According to ML-DFT-r2SCAN, the Ni-Ru-Rh-Al compound NiRu2RhAl4 in #166 has an imaginary part of the interband dielectric function at 3 eV of 10.7.
According to ML-DFT-r2SCAN, SrNi2AsN in #159 has an imaginary part of the interband dielectric function at 3 eV of 5.63.
At the ML-DFT-r2SCAN level, Ca2Pd3Sb (calcium palladium antimonide) in #166 shows an imaginary part of the interband dielectric function at 3 eV of 6.66.
At the ML-DFT-r2SCAN level, Sr2Pd3RhAs4 (strontium palladium rhodium arsenide) in #115 shows an imaginary part of the interband dielectric function at 3 eV of 6.22.
According to ML-DFT-r2SCAN, the Ta-Ni-Pt compound Ta3Ni3Pt2 in #47 has an imaginary part of the interband dielectric function at 3 eV of 18.9.
According to ML-DFT-r2SCAN, Sr3Ir8B6 (strontium iridium boride) in #160 has an imaginary part of the interband dielectric function at 3 eV of 12.6.
At the ML-DFT-r2SCAN level, Mg2S2RhCo in #26 shows an imaginary part of the interband dielectric function at 3 eV of 8.4.
At the ML-DFT-r2SCAN level, the Y-Ru-Ga compound Y2Ru3Ga5 in #72 shows an imaginary part of the interband dielectric function at 3 eV of 13.4.
At the ML-DFT-r2SCAN level, the Ca-Ga-Sn compound Ca5Ga5Sn in #187 shows an imaginary part of the interband dielectric function at 3 eV of 13.3.
According to ML-DFT-r2SCAN, Ca3HfZr2As3P3 in #160 has an imaginary part of the interband dielectric function at 3 eV of 7.39.
At the ML-DFT-r2SCAN level, BaZn2GeTe in I4mm shows an imaginary part of the interband dielectric function at 3 eV of 17.0.
At the ML-DFT-r2SCAN level, the Pd-Mg-Sr compound Pd2MgSr8 in #123 shows an imaginary part of the interband dielectric function at 3 eV of 3.07.
At the ML-DFT-r2SCAN level, TiInGa2 in P4/mmm shows an imaginary part of the interband dielectric function at 3 eV of 18.6.
According to ML-DFT-r2SCAN, the La-Y-Ag compound La6YAg2 in #12 has an imaginary part of the interband dielectric function at 3 eV of 8.2.
According to ML-DFT-r2SCAN, the La-In-Ga compound LaInGa in #74 has an imaginary part of the interband dielectric function at 3 eV of 14.6.
At the ML-DFT-r2SCAN level, UMnS2 (uranium manganese sulfide) in #194 shows an imaginary part of the interband dielectric function at 3 eV of 6.33.
At the ML-DFT-r2SCAN level, the Ta-V-Ga compound Ta2V3Ga in #166 shows an imaginary part of the interband dielectric function at 3 eV of 17.9.
At the ML-DFT-r2SCAN level, Sc5AsS4 in #71 shows an imaginary part of the interband dielectric function at 3 eV of 3.35.
According to ML-DFT-r2SCAN, YWCr2 in Fm-3m has an imaginary part of the interband dielectric function at 3 eV of 19.3.
At the ML-r2SCAN+rVV10 level, Sc8PbTe4Se3 in #166 shows an imaginary part of the interband dielectric function at 3 eV of 6.31.
According to ML-DFT-r2SCAN, the La-Mg-Pt-V compound LaMg2Pt4V in #166 has an imaginary part of the interband dielectric function at 3 eV of 11.8.
According to ML-DFT-r2SCAN, the Mg-Zr-Pd compound Mg2ZrPd8 in #182 has an imaginary part of the interband dielectric function at 3 eV of 14.4.
At the ML-DFT-r2SCAN level, the Ta-Pt-Ga compound Ta2Pt9Ga in #123 shows an imaginary part of the interband dielectric function at 3 eV of 28.4.
According to ML-DFT-r2SCAN, LaPdSnN (lanthanum palladium tin nitride) in #129 has an imaginary part of the interband dielectric function at 3 eV of 8.4.
According to ML-DFT-r2SCAN, the Pt-Cr compound Pt2Cr in #62 has an imaginary part of the interband dielectric function at 3 eV of 18.3.
According to ML-DFT-r2SCAN, Ga3CuB (gallium copper boride) in #166 has an imaginary part of the interband dielectric function at 3 eV of 15.9.
At the ML-DFT-r2SCAN level, IrPdPtAu in P4mm shows an imaginary part of the interband dielectric function at 3 eV of 13.1.
According to ML-DFT-r2SCAN, Sc2CuGe3 (scandium copper germanide) in #69 has an imaginary part of the interband dielectric function at 3 eV of 16.1.
According to ML-r2SCAN+rVV10, TiNbSe (titanium niobium selenide) in #129 has an imaginary part of the interband dielectric function at 3 eV of 13.8.
At the ML-DFT-r2SCAN level, Ta6Al2Si3Sn in Amm2 shows an imaginary part of the interband dielectric function at 3 eV of 16.3.
According to ML-DFT-r2SCAN, Sr3LiAl4Cu4Sn3 in P-4m2 has an imaginary part of the interband dielectric function at 3 eV of 14.1.
At the ML-DFT-r2SCAN level, V2In in P-62m shows an imaginary part of the interband dielectric function at 3 eV of 19.3.